Ba<sub>3</sub>NiNb<sub>2</sub>O<sub>9</sub> (P6<sub>3</sub>/mmc, hexagonal) by ML-r²SCAN+U, with HSE06's ε∞ -> static ε<sub>r</sub> 28.4
LaAlTeO<sub>6</sub> (P-31c, trigonal), Al<sub>La</sub> center by ML-r²SCAN with HSE06 band edges (remark: further charges may be stable) -> (0/+) level relative to the valence band maximum 1.17 eV
Nb<sub>3</sub>Ga on a Si(100) substrate, with interfacial Sn by ML-r²SCAN with HSE06 band edges (remark: this method failed a lab check) -> n-type SBH 0.34 eV
Ba3Pd4Si4 (P1) by ML-r2SCAN -> intraband plasma frequency 2.45 eV